Values estimated by a neural network (not calculations):

Compound & Symmetry & System & Theory & Remark & Result \\
\hline
Yb2Tm6MgS12 & Immm & (100) surface & ML-RPBE & - & *OH adsorption energy ΔE from RPBE -1.25 eV \\
LiZn2InSeS3 & P2/m & - & ML-HSE & - & estimated VBM–CBM gap 2.67 eV \\
CaCs3InS4 & Ama2 & - & ML-r²SCAN & - & enthalpy of formation -1.49 eV/atom \\
SiO2-MgO-P2O5 glass (molar ratio 83.8:11.5:4.7) & - & - & ML-r²SCAN & a learned potential made the glass & zero-frequency dielectric constant 4.31 \\
SiO2-Al2O3-MgO glass (molar ratio 67.5:20.5:12) & - & - & an ML model of a learned potential & - & mass density ρm 2.44 g cm⁻³ \\
Sc2O3-Ta2O5-MgO-SrO glass (molar ratio 35.6:33.9:16.9:13.6) & - & - & ML-r²SCAN & a learned potential made the glass & form. energy -3.19 eV/atom \\
InP(001)–VPt interface & - & - & ML-r2SCAN with HSE06 band edges & this method failed a lab check & φBn 0.42 eV \\
Hg2GeSe4 & P-42m & (001) surface & ML-r2SCAN+rVV10 & - & surface energy γ 0.30 J/m² \\